Predictions of a model fitted to DFT:

- FeAlS3 in C2/c, #15, (111) surface: ML-r2SCAN valence band maximum below the vacuum level 6.2 eV
- CoPd5ZnS2 in I-4m2: ML-r2SCAN heat of formation -0.3 eV per atom
- Mn3Nb2Ga5C8 in Pm-3m, #221: ML-r2SCAN shear modulus μ 98 GPa
- Ge2Se5S2 in P2, #3: ML-r2SCAN hole effective mass mp* 1.8 m0
- NiAsO3 in P1, #1: ML-r2SCAN+U, with HSE06's ε∞ static relative permittivity 9
- YMgNi2 in Pnma, (001) surface: an ML model of the study of adsorption in HSE06+D4 (starting from r2SCAN's structures) HSE06+D4 adsorption energy of sulfur -2.8 eV
- Ba7ScW8O32 in P1, #1: ML-r2SCAN electron band mass 8 m0
- Zr5Mg3 in I4/mcm, #140, (111) surface: ML-r2SCAN work function 3.7 eV
- VSi in Cmmm, #65, (131) surface: ML-PBEsol work function 4.4 eV
- Nd2GaTe in R-3m, #166: ML-r2SCAN intrinsic resistivity at 300 K 51 micro-ohm cm
- BaLiBe13Cd in Pm-3m, #221: ML-r2SCAN compression modulus 79 GPa
- GaIrV2O8 in Pnnm, #58: ML-r2SCAN+U and HSE06 high-frequency dielectric constant 5.2
- Al0.25Ga0.75Sb/InAs0.625P0.375 heterojunction, (001) orientation, at the in-plane lattice constant of In0.25Al0.75Sb: ML-HSE06 with spin–orbit coupling (remark: this method failed a lab check) conduction band offset Ec(InAs0.625P0.375) − Ec(Al0.25Ga0.75Sb) -0.8 eV
- Na7NbAs4 in Pmn2_1, #31: ML-r2SCAN+rVV10 compression modulus 28 GPa
- W/ZrO2, with 7 O/nm² at the interface: ML-r2SCAN (remark: a learned potential made the glass) work of adhesion Wad for rigid separation 3.0 J/m²
- Ba3B14 in P4/mmm, #123: ML-PBEsol with spin–orbit coupling intrinsic resistivity at 300 K 29 micro-ohm cm
- Zn0.5625Cd0.4375S/Cd0.6875Mg0.3125S on Zn0.75Cd0.25Te(001): ML-HSE06 with spin–orbit coupling (remark: this method failed a lab check) valence band offset Ev(Zn0.5625Cd0.4375S) − Ev(Cd0.6875Mg0.3125S) 0.4 eV
- C2H5O5P in P2_12_12_1, #19: ML-r2SCAN+rVV10 shear modulus μ 12 GPa
- MgC2O4 in P2_1/c, #14, Cl substitutional on O (ClO): ML-r2SCAN with HSE06 band edges (remark: further charges may be stable) ε(0/1+) − Ev 3.2 eV
- Ge3TeSe2 in P3m1, #156, Al substitutional on Ge (AlGe): ML-DD-RSH-CAM (remark: further charges may be stable) acceptor ionization energy (1-/0) 0.3 eV
- hexagonal TaB2 (10-12)/tetragonal Si3Ge (110) [diamond structure (100)]: ML-r2SCAN+rVV10 (remark: this method failed a lab check) work of separation 3.2 J/m²
- amorphous Si58Y27Li15 oxide: ML-r2SCAN+rVV10 (remark: a learned potential made the glass) dens. 3.2 g/cm^3
- ordered Ba0.75Ca0.25O in Pm-3m, #221, H in an interstitial position (H_i): an ML model of the study of a defect (r2SCAN, against HSE06's band edges) (remark: further charges may be stable) ΔHf of the defect at EF = E_VBM + Eg/2 in its most favorable growth limit 0.3 eV
- Nb2CoZn3 in P63/mmc: ML-PBEsol intrinsic resistivity at 300 K 59 micro-ohm cm